Compound & Symmetry & Case & Method & Remark & Trap level E$_t$ − E$_v$ (+1/0) [eV] \\
\hline
In$_5$Bi$_3$O$_{12}$ & Ia$\bar{3}$d & vanadium on the In site & ML-r2SCAN with HSE06 band edges & further charges may be stable & 2.60 \\
Fe$_3$Nd$_6$SrBa$_2$S$_{15}$ & R3m & point defect Mg$_{Nd}$ & ML-r2SCAN with HSE06 band edges & further charges may be stable; 4f levels left out & 0.44 \\
Zn$_8$Ta$_7$O$_{28}$P & Pm & point defect O$_{i}$ & ML-DFT-HSE06 & further charges may be stable & 1.26 \\
Zn$_4$O$_9$As$_2$ & P2$_1$/c & point defect Li$_{i}$ & ML-r2SCAN with HSE06 band edges & further charges may be stable & 3.75 \\
CaCN2 & R-3m & Tm on Ca's site & ML-r2SCAN with HSE06 band edges & further charges may be stable; 4f levels left out & 4.06 \\
B7GaO12 & C2/c & O vacancy & ML-DFT-HSE06 & further charges may be stable & 3.20 \\
Ga$_6$Mg$_8$GeO$_{19}$ & I4/mmm & point defect As$_{Ge}$ & ML-DD-RSH-CAM & further charges may be stable & 5.08 \\
Ga$_3$ONS$_2$ & C2/m & point defect V$_{S}$ & ML-r2SCAN with HSE06 band edges & further charges may be stable & 1.60 \\
V$_2$O$_5$ & Pmmn & point defect F$_{O}$ & ML-DFT-HSE06 & further charges may be stable & 2.33 \\
CaMg$_3$Te$_4$ & P$\bar{4}$3m & point defect Te$_{i}$ & ML-r2SCAN+rVV10 with HSE06 band edges & further charges may be stable & 0.54 \\
TiZnO$_3$ & R3c & point defect F$_{O}$ & ML-DFT-HSE06 & further charges may be stable & 3.73 \\
MgCa3Te4 & P-43m & interstitial Te & ML-r2SCAN+rVV10 with HSE06 band edges & further charges may be stable & 0.50 \\
AcCl$_3$ & P6$_3$/m & point defect S$_{Cl}$ & ML-r2SCAN+rVV10 with HSE06 band edges & further charges may be stable & 1.85 \\
Bi2Te2Se & R-3m & F on Se's site & ML-DD-RSH-CAM & further charges may be stable & 0.65 \\
InAsSe$_3$ & C2/m & point defect Ru$_{In}$ & ML-DFT-HSE06 & further charges may be stable & 0.32 \\
ScTe$_2$ & C2/m & point defect F$_{Te}$ & ML-DFT-HSE06 & further charges may be stable & 0.39 \\